# A fitted model's guesses for possibly hypothetical materials

ML-r2SCAN run on iron aluminum oxide (Fe3AlO6) in P-1, triclinic, (010) surface plane, from the bulk band edges finished: ionization energy = 6.4 eV
ML-HSE06 run on niobium oxide (Nb2O5) in Fdd2, orthorhombic, (111) surface plane, from the bulk band edges finished: ionization energy = 8.6 eV
ML-r2SCAN+rVV10 run on Na2SnTeSe2 in Cmc21, (110) surface, from the bulk band edges finished: ionization energy = 5.5 eV
ML-HSE06 run on Si3BP5 in P1, (111) surface, from the bulk band edges finished: ionization energy = 5.6 eV
ML-r2SCAN run on aluminum tantalum oxide (AlTaO4) in P2/c, monoclinic, (111) surface plane, from the bulk band edges finished: ionization energy = 7.9 eV
ML-HSE06 run on indium gallium telluride (InGaTe2) in P-3m1, trigonal, (10-13) surface plane, from the bulk band edges finished: ionization energy = 4.9 eV
ML-r2SCAN run on strontium iron oxide (Sr2Fe2O5) in Pbca, orthorhombic, (010) surface plane, from the bulk band edges finished: ionization energy = 4.5 eV
ML-r2SCAN+U run on CrHfSbO6 (112) in P2_1/c, monoclinic, from the bulk band edges finished: ionization energy = 7.0 eV
ML-r2SCAN run on SrAs2O6 (2-1-14) in P-31m, trigonal, from the bulk band edges finished: ionization energy = 7.9 eV
ML-HSE06 run on Rb9Bi4P2O20 (010) in Amm2, orthorhombic, from the bulk band edges finished: ionization energy = 4.7 eV
ML-r2SCAN run on metavariscite (AlPO4·2H2O), (001) surface plane, from the bulk band edges finished: ionization energy = 8.3 eV
ML-r2SCAN run on CuH2C10O4F12 in P-1, (01-1) surface, from the bulk band edges finished: ionization energy = 6.8 eV
ML-r2SCAN run on KNaLaNbO5 (101) in P4/nmm, tetragonal, from the bulk band edges finished: ionization energy = 4.4 eV
ML-r2SCAN+rVV10 run on C4H4ICsN2O3 (001) in P2_1/c, monoclinic, from the bulk band edges finished: ionization energy = 5.8 eV
ML-r2SCAN run on strontium vanadium nitride (Sr3VN3) in Cmcm, orthorhombic, (110) surface plane, from the bulk band edges finished: ionization energy = 2.2 eV
ML-HSE06 run on Ba2MgSi2O7 (100) in P-42_1m, tetragonal, from the bulk band edges finished: ionization energy = 7.6 eV
ML-r2SCAN run on MgCoCrO4 in P4122, (001) surface, from the bulk band edges finished: ionization energy = 5.2 eV
ML-HSE06 run on magnesium mercury selenide (MgHg2Se3) in Imm2, orthorhombic, (100) surface plane, from the bulk band edges finished: ionization energy = 6.1 eV
ML-HSE06 run on manganese hafnium sulfide (MnHf3S8) in R-3m, rhombohedral, (10-11) surface plane, from the bulk band edges finished: ionization energy = 6.3 eV
ML-HSE06 run on MgRuF6 in R-3, (10-11) surface, from the bulk band edges finished: ionization energy = 9.0 eV
ML-r2SCAN+rVV10 run on barium telluride (BaTe) in Pnma, orthorhombic, (001) surface plane, from the bulk band edges finished: ionization energy = 4.2 eV
ML-r2SCAN+rVV10 run on lithium vanadium sulfide (LiVS2) in P6_3/mmc, hexagonal, (10-10) surface plane, from the bulk band edges finished: ionization energy = 4.6 eV
ML-r2SCAN run on strontium platinum oxide (Sr2Pt3O8) in C2/m, monoclinic, (001) surface plane, from the bulk band edges finished: ionization energy = 3.6 eV
ML-HSE06 run on HfS4 in C2/c, (10-1) surface, from the bulk band edges finished: ionization energy = 6.0 eV
ML-HSE06 run on YbCN2 in Pnma, (101) surface, from the bulk band edges finished: ionization energy = 3.7 eV
ML-HSE06 run on MgB4O7 (100) in Cmcm, orthorhombic, from the bulk band edges finished: ionization energy = 10.9 eV
ML-HSE06 run on CuMg2(VO4)2 (011) in P-1, triclinic, from the bulk band edges finished: ionization energy = 8.5 eV
ML-HSE06 run on BaRa3Ag4Se4F4 in Cm, (401) surface, from the bulk band edges finished: ionization energy = 4.6 eV
ML-r2SCAN run on Hf3SnO8 in Immm, (011) surface, from the bulk band edges finished: ionization energy = 7.5 eV
ML-r2SCAN run on PrBe3SiB3O11 (001) in P-1, triclinic, from the bulk band edges (remark: 4f levels left out) finished: ionization energy = 7.4 eV
ML-r2SCAN+rVV10 run on Na2TiSb2S6 (10-1) in C2/m, monoclinic, from the bulk band edges finished: ionization energy = 4.8 eV
ML-HSE06 run on sodium manganese oxide (NaMnO4) in Pnma, orthorhombic, (210) surface plane, from the bulk band edges finished: ionization energy = 9.1 eV